Surrogate-model predictions for real and hypothetical materials (not calculations).

Calculations on the Ge–InAlP (12.5% In) heterointerface (substrate: GaAs(110)) with ML-HSE06 + spin-orbit coupling (remark: this method failed a lab check) yield a conduction band offset Ec(In0.125Al0.875P) − Ec(Ge) of -0.13 eV. Calculations on the SiSn (12.5% Sn)–SiSn (9.375% Sn) heterointerface (substrate: Ge0.9Sn0.1(001)) with ML-HSE06 + spin-orbit coupling (remark: this method failed a lab check) yield a conduction band offset Ec(Si0.90625Sn0.09375) − Ec(Si0.875Sn0.125) of -0.06 eV. With ML-HSE06 + spin-orbit coupling, we obtain for InSb/In0.0625Al0.1875Ga0.75As on GaAs(001) (remark: this method failed a lab check) a conduction band offset Ec(In0.0625Al0.1875Ga0.75As) − Ec(InSb) of 0.44 eV. With ML-HSE06 + spin-orbit coupling, we obtain for the In0.3125Al0.6875As0.3125P0.6875–AlAs heterointerface (substrate: GaSb(001)) (remark: this method failed a lab check) a conduction band offset Ec(AlAs) − Ec(In0.3125Al0.6875As0.3125P0.6875) of 0.04 eV.